Values estimated by a neural network (not simulated directly):

* rhombohedral Ca2Pt4Si3Tb (R-3, no. 148): ML-r²SCAN free-carrier plasma frequency 3.16 eV
* a-Al2O3/W3Bi interface, with 7 O/nm² at the interface: ML-r²SCAN (remark: a learned potential made the glass) work of separation W_sep without relaxation 1.48 J/m^2
* HfScOx glass (Hf:Sc = 72:28): ML-r²SCAN (remark: a learned potential made the glass) static dielectric constant 19.7
* trigonal InMn2O6 (P-31m, no. 162): ML-r2SCAN+rVV10, from the Fermi surface mean plasma energy ħω_p 1.46 eV
* Si-Sr-Ti-O-N glass (cation ratio Si:Sr:Ti = 51:43:6, N/(N+O) = 0.22): ML-r²SCAN (remark: a learned potential made the glass) formation energy -2.71 eV atom⁻¹
* As–Te–Se–S glass (16 at.% As, 29 at.% Te, 22 at.% Se and 33 at.% S): ML-r2SCAN+rVV10 (remark: a learned potential made the glass) formation energy 0.06 eV atom⁻¹
* monoclinic FeMn4O10 (Cm, no. 8): ML-r2SCAN+U mh 7.2 m_e
* orthorhombic Mg2N9RaSbSr8 (Cmm2, no. 35): ML-r²SCAN shear modulus μ 37.3 GPa
* orthorhombic Ga2P4SnZn (Pmn2_1, no. 31): ML-r2SCAN+rVV10 bulk elastic modulus 83 GPa
* monoclinic Cu2InSr2 (C2/c, no. 15): ML-r²SCAN predicted bandgap 0.00 eV
* tetragonal Ag2BeS4Si (I-4, no. 82), Bi_Be center, in the growth that favours it most: ML-r2SCAN with HSE06 band edges (remark: further charges may be stable) defect formation energy at mid-gap 1.70 eV
* film of Ti (0001) on Ga2AsP (100) [zincblende (110)], fit 3: ML-r2SCAN+rVV10 with HSE06 band edges (remark: this method failed a lab check) n-type barrier height 0.84 eV
* β-Al0.25In0.5Ga1.25O3/β-AlGaO3 heterojunction grown on β-Al0.5Ga1.5O3(001): an ML model of a dielectric-dependent hybrid + SOC (remark: this method failed a lab check) conduction band offset Ec(second layer) − Ec(first layer) 1.19 eV
* Mg2Fe2In (Immm): ML-r²SCAN bulk elastic modulus 69 GPa
* Sr2ZnBiP (P21/m), Cu on Zn's site, in the growth that favours it most: ML-r2SCAN+rVV10 with HSE06 band edges (remark: further charges may be stable) defect formation energy at mid-gap 0.55 eV
* triclinic Ir2Mg3Mn (P-1, no. 2): ML-r²SCAN predicted bandgap 0.00 eV
* orthorhombic MnNb2O6(010) slab (Pbcn, no. 60), from the bulk band edges: ML-r2SCAN+U ionization potential (IP) 6.55 eV
* Zn(0001) on O-ended PtCoO2(01−11) (delafossite structure): ML-r2SCAN+rVV10 (remark: this method failed a lab check) ideal work of separation (W_sep) 1.78 J/m^2
* In0.8125Ga0.1875As0.75P0.25/In0.5Al0.5As0.5Sb0.5 heterojunction grown on InP(001): ML-HSE06 + SOC (remark: this method failed a lab check) valence band offset Ev(first layer) − Ev(second layer) -0.39 eV
* a-ZrO2/crystalline W3Pt interface, with 2 O/nm² at the interface: ML-r²SCAN (remark: a learned potential made the glass; this method failed a lab check) effective metal work function 4.24 eV
* monoclinic Ba2InPaS6 (P2_1/c, no. 14): ML-r²SCAN ΔEf -1.88 eV atom⁻¹
* BeSBr4 (Ibam): ML-G0W0 with spin-orbit coupling predicted bandgap 3.99 eV
* hexagonal HTeY (P-6m2, no. 187): ML-r²SCAN bulk elastic modulus 74 GPa
* orthorhombic AlFe2O3 (Pmmn, no. 59): ML-HSE06, on the structure from r2SCAN+U+rVV10 ε∞ 4.68
* monoclinic Cu3O5Zn2 (P2/m, no. 10): ML-r²SCAN predicted bandgap 0.52 eV
* orthorhombic Ag3Ca2O12Pd3 (C222_1, no. 20): ML-r²SCAN (remark: without LO-TO splitting) highest-frequency Γ mode without LO–TO splitting 634 cm-1
* ZnTe2O5 (Pbcn): ML-HSE predicted bandgap 3.50 eV
* defect chalcopyrite In2Se4Zn: ML-HSE06 with spin-orbit coupling where it matters, averaged at 300 K, over all directions average hole effective mass (HSE06) 0.65 m_e
* GeTeCl2 (Pnna): ML-r2SCAN+rVV10 mh 1.58 m_e
* β-AlGaO3/β-Al0.5In0.25Ga1.25O3 on β-Al2O3(010): an ML model of a dielectric-dependent hybrid + SOC (remark: this method failed a lab check) valence band offset Ev(first layer) − Ev(second layer) -0.17 eV
* monoclinic La4O15Y6 (P2_1, no. 4), O_i center: ML-r2SCAN with HSE06 band edges (remark: further charges may be stable) (+/0) thermodynamic transition level above the valence band edge 0.65 eV
* amorphous SiO2/HfO2 with an oxide layer of 50% V and 50% Th: ML-r²SCAN (remark: a learned potential made the glass; this method failed a lab check; the HfO2 is largely crystalline) threshold-voltage change (ΔVTH) -0.268 V